Crystal & Space group & Theory & Remark & Result \\
\hline
SrS$_2$ (strontium disulfide) & Cmce & ML-HSE06 & - & estimated band-gap energy 2.5 eV \\
LaAl$_x$Y$_{1-x}$O$_3$ (x = 0.75)/Ba$_x$Sr$_{1-x}$TiO$_3$ (x = 0.5) heterostructure, (001) orientation, at the in-plane lattice constant of GdScO$_3$ & - & an ML model of a dielectric-dependent hybrid+SOC & this method failed a lab check & CBM of Ba$_{0.5}$Sr$_{0.5}$TiO$_3$ relative to LaAl$_{0.75}$Y$_{0.25}$O$_3$ -2.7 eV \\
monolayer GaSe on Re(10-10) & - & ML-r2SCAN+rVV10 with HSE06 band edges & this method failed a lab check & n-SBH 1.1 eV \\
TaVMo6 & P4/mmm & ML-r2SCAN & without LO-TO splitting & highest-frequency Γ mode without LO–TO splitting 291 cm⁻¹ \\